Approximate values from a learned model for real and hypothetical materials (not simulated directly)

[ML-DFT-r2SCAN] monoclinic Y12Zn2SnRh9 (C2): minimum plasma frequency = 2.36 eV
[ML-DFT-r2SCAN] hexagonal Sc8Ga2Co3CuBi2 (P6/mmm): minimum plasma frequency = 1.45 eV
[ML-DFT-r2SCAN] Ba3MgIn (Cmcm): minimum plasma frequency = 1.38 eV
[ML-DFT-r2SCAN] tetragonal Fe4Os (I4/m): minimum plasma frequency = 4.42 eV
[ML-DFT-r2SCAN] orthorhombic BaMg2Pd6 (Immm): minimum plasma frequency = 2.97 eV
[ML-DFT-r2SCAN] monoclinic BiCaGa (C2/m): minimum plasma frequency = 0.94 eV
[ML-DFT-r2SCAN] hexagonal LuAuAl (P-62m): minimum plasma frequency = 3.29 eV
[ML-DFT-r2SCAN] hexagonal Ca5Sb3 (P6_3/mcm): minimum plasma frequency = 0.42 eV
[ML-DFT-r2SCAN] VMo7 (P4/mmm): minimum plasma frequency = 7.07 eV
[ML-DFT-r2SCAN] hexagonal Ti6RhSn2 (P-62m): minimum plasma frequency = 1.28 eV
[ML-DFT-r2SCAN] hexagonal Y5Hf2Ga3Au10 (P6_3/m): minimum plasma frequency = 2.16 eV
[ML-DFT-r2SCAN] Ti2Co3Ga9 (Pmm2): minimum plasma frequency = 1.28 eV
[ML-DFT-r2SCAN] Zr3Al4C6 (R-3m): minimum plasma frequency = 0.88 eV
[ML-DFT-r2SCAN] orthorhombic Mg5In6Al (Immm): minimum plasma frequency = 7.47 eV
[ML-DFT-r2SCAN] orthorhombic Al2Fe10Si3C6 (Pnma): minimum plasma frequency = 0.81 eV
[ML-DFT-r2SCAN] tetragonal Cu2NiZn (P4/mmm): minimum plasma frequency = 5.29 eV
[ML-DFT-r2SCAN] tetragonal CoSn3Zn2 (P4/mmm): minimum plasma frequency = 4.22 eV
[ML-DFT-r2SCAN] monoclinic Sc8P4N3 (C2/m): minimum plasma frequency = 2.10 eV
[ML-DFT-r2SCAN] ThCr2Si2-type PrIr2Si2: minimum plasma frequency = 3.68 eV
[ML-DFT-r2SCAN] Ag2Te (I4/mmm): minimum plasma frequency = 1.65 eV
[ML-DFT-r2SCAN] hexagonal Ca2ZnGe3 (P6/mmm): minimum plasma frequency = 2.87 eV
[ML-DFT-r2SCAN] orthorhombic V12Ca3Al (Pmmm): minimum plasma frequency = 1.32 eV
[ML-DFT-r2SCAN] orthorhombic BaPd6Pt6 (Immm): minimum plasma frequency = 3.00 eV
[ML-DFT-r2SCAN] rhombohedral Cr2VC (R-3m): minimum plasma frequency = 2.64 eV
[ML-DFT-r2SCAN] tetragonal Sr8La3Si2GePd11 (P4): minimum plasma frequency = 1.68 eV
[ML-r2SCAN+rVV10] tetragonal Y5Sb4Te (I4/m): minimum plasma frequency = 3.16 eV
[ML-r2SCAN+rVV10] tetragonal Nd4SiBi2 (I-42d): minimum plasma frequency = 1.47 eV
[ML-DFT-r2SCAN] Sc5Mg2Au2Cu (P4/mbm): minimum plasma frequency = 2.17 eV
[ML-DFT-r2SCAN] orthorhombic La2Ir5Si4 (Fmmm): minimum plasma frequency = 2.39 eV
[ML-DFT-r2SCAN] orthorhombic Ta5CSe2 (Pbam): minimum plasma frequency = 2.17 eV
[ML-DFT-r2SCAN] rhombohedral Zn3AuSi8 (R-3): minimum plasma frequency = 2.67 eV
[ML-r2SCAN+rVV10] La3Te2S (C2/m): minimum plasma frequency = 1.92 eV